Machine-learning estimates for known or invented materials

formula; space group; method; estimated energy band gap [eV]
Y3Tl2AgPbS7; P1; ML-hybrid DFT (HSE06); 2.10
Ag3BiSe4; C2/m; ML-HSE06 with spin-orbit coupling; 0.00